1. ordered Na₀.₅Li₀.₅SrAgI₄ in P-1, triclinic: ML-r2SCAN+rVV10 me*[001] 0.40 mₑ
2. MgSnWO6 in C2: ML-r2SCAN cv at 298 K 0.389 J/(g K)
3. Sr₂RhZn₂P₃ in P6₃/mmc, hexagonal: ML-r2SCAN spectral width of the hyperbolic regime 0.372 eV
4. CuPdAsSe₂ in Cmc2₁, orthorhombic: ML-r2SCAN absolute value of the spin polarization at EF 2.8 %
5. CaBeZr2N4 in Cmcm: ML-r2SCAN infrared intensity sum 15310 km/mol
6. Ag24SeS7F8 in R3: ML-r2SCAN shifted to the HSE06 gap static electronic birefringence 0.044
7. Ca₂Ag₃Au₄Al in P-4m2, tetragonal: ML-r2SCAN imaginary dielectric function ε2 (interband only) at 3 eV 3.84
8. BaY₂Zr₂Re₂P₄ in Pm, monoclinic: ML-r2SCAN highest magnetic moment on any atom 0.162 μB